ML estimates (not first-principles results).

N2H6O2 (P212121, orthorhombic) was studied in ML-r²SCAN+rVV10, where its estimated VBM–CBM gap equals 5.28 eV.
Within ML-r²SCAN+U, Na5Zn2FeF12 (P-1, triclinic) (remark: without LO-TO splitting) is found to have a highest Γ-point phonon frequency of 541 1/cm.